Values estimated by a neural network for known or invented materials (not calculations)

With ML-r²SCAN with HSE06 band edges, we obtain for SiGe (110) contacted by titanium monotelluride (remark: this method failed a lab check) an Ec − EF at the interface of 0.6 eV.
Calculations on zinc sulfide (001) contacted by scandium phosphide with ML-r²SCAN with HSE06 band edges (remark: this method failed a lab check) yield an Ec − EF at the interface of 1.1 eV.
With ML-r²SCAN with HSE06 band edges, we obtain for ZrZn on InP(110) (remark: this method failed a lab check) an Ec − EF at the interface of 0.3 eV.
With ML-r²SCAN with HSE06 band edges, we obtain for AlGaN2 (0001) contacted by zirconium disilicide (remark: this method failed a lab check) an Ec − EF at the interface of 1.1 eV.